Surrogate-model predictions

According to ML-estimated r2SCAN+rVV10, Ru(101̄1)/rhombohedral Ga₂O₃(011̄2) (remark: this method failed a lab check: work of separation) has an interface separation energy of 2.2 J m⁻². At the ML-estimated r2SCAN+rVV10 level, CoAl(110)/Sc₄C₃(110) (remark: this method failed a lab check: work of separation) shows an interface separation energy of 2.49 J m⁻². According to ML-estimated r2SCAN+rVV10, Mo(110)/YH₂(110) has an interface separation energy of 2.26 J m⁻². At the ML-estimated r2SCAN+rVV10 level, Zr(0001)/ReB₂(112̄0) (rhenium diboride structure) (remark: this method has passed no lab check, and failed one on pairs that react) shows a work of interfacial separation per unit area of 5.28 J m⁻². According to ML-estimated r2SCAN+rVV10, Ir(111)/YAlO₃(100) (orthorhombic perovskite structure) (remark: this method failed a lab check: a work of adhesion's change between two substrates) has a work of interfacial separation per unit area of 1.45 J m⁻². According to ML-estimated r2SCAN+rVV10, PtSb(101̄1)/ScPd₃(100) has an interface separation energy of 3.03 J m⁻². At the ML-estimated r2SCAN+rVV10 level, F-43m SiGe(110) on Amm2 KNbO3(010) shows an interface separation energy of 1.48 J m⁻². According to ML-estimated r2SCAN+rVV10, TiO(201)/bcc W(110) has an interface separation energy of 3.48 J m⁻². At the ML-estimated r2SCAN+rVV10 level, YPt₃(100)/Ag₂BaGeS₄(110) (remark: this method failed a lab check: work of separation) shows an interface separation energy of 1.77 J m⁻². At the ML-estimated r2SCAN+rVV10 level, LuPO₄(110)/ZrSiO₄(110) shows an interface separation energy of 1.36 J m⁻². At the ML-estimated r2SCAN+rVV10 level, NdSe(100)/cubic ZnS(110) (remark: this method failed a lab check: work of separation) shows an interface separation energy of 0.7 J m⁻². At the ML-estimated r2SCAN+rVV10 level, CuZn(110)/TaB(111) (CrB structure) (remark: this method has passed no lab check, and failed one on pairs that react) shows a work of interfacial separation per unit area of 3.3 J m⁻². At the ML-estimated r2SCAN+rVV10 level, Fd-3m LaRh2(111) on Cmcm BaPdS2(110) (remark: this method failed a lab check: work of separation) shows an interface separation energy of 1.66 J m⁻². At the ML-estimated r2SCAN+rVV10 level, Pd(111) on NbB(010) (CrB structure) (remark: this method has passed no lab check, and failed one on pairs that react) shows a work of interfacial separation per unit area of 4.94 J m⁻². According to ML-estimated r2SCAN+rVV10, orthorhombic SrZrO₃(001)/SrCuAs(101̄2) has an interface separation energy of 1.37 J m⁻². At the ML-estimated r2SCAN+rVV10 level, Ti₂C(111)/AlTi₄N₃(0001) shows an interface separation energy of 5.82 J m⁻². According to ML-estimated r2SCAN+rVV10, Mg(0001)/La₂O₂Te(103) (remark: this method failed a lab check: work of separation) has an interface separation energy of 0.73 J m⁻². At the ML-estimated r2SCAN+rVV10 level, Pmmn TaNi3(010) on F-43m CdSe(110) (remark: this method failed a lab check: work of separation) shows an interface separation energy of 2.22 J m⁻². At the ML-estimated r2SCAN+rVV10 level, Pd₃Sn(100)/CrB₄(101) shows an interface separation energy of 3.8 J m⁻². At the ML-estimated r2SCAN+rVV10 level, Pm-3m SmRh(100) on I4/mcm Zr2Si(001) shows an interface separation energy of 4.88 J m⁻². According to ML-estimated r2SCAN+rVV10, Nb₃Pt(100)/In(101) has an interface separation energy of 2.78 J m⁻². According to ML-estimated r2SCAN+rVV10, Ir₄Si₅(100)/β-W(111) has an interface separation energy of 4.92 J m⁻². According to ML-estimated r2SCAN+rVV10, ScAlN₂(010) [wurtzite (10-10)]/AlF₃(0001) has an interface separation energy of 1.91 J m⁻². According to ML-estimated r2SCAN+rVV10, Sb₂S₃(101)/Ge(100) has an interface separation energy of 1.12 J m⁻².